## GaCsSb2 [#33]
ML-r2SCAN+rVV10 results
remark: without LO-TO splitting
top optical phonon: 217 cm-1

## WAg2CaS4 [#1]
ML-r²SCAN results
remark: without LO-TO splitting
top optical phonon: 414 cm-1

## Ba3Sb2P4 [#14]
ML-r2SCAN+rVV10 results
remark: without LO-TO splitting
top optical phonon: 350 cm-1

## BiO2H2Br [#148]
ML-r2SCAN+rVV10 results
remark: without LO-TO splitting
top optical phonon: 3752 cm-1

## CrAgS2 [#160]
ML-r²SCAN results
remark: without LO-TO splitting
top optical phonon: 374 cm-1

## Sr2LaAgTi4O12 [I4/mmm]
ML-HSE06 results
remark: without LO-TO splitting
top optical phonon: 857 cm-1

## Ga2MgGeP4 [#121]
ML-r²SCAN results
remark: without LO-TO splitting
top optical phonon: 399 cm-1

## Cs2Mg2C3O9 [#199]
ML-r²SCAN results
remark: without LO-TO splitting
top optical phonon: 1523 cm-1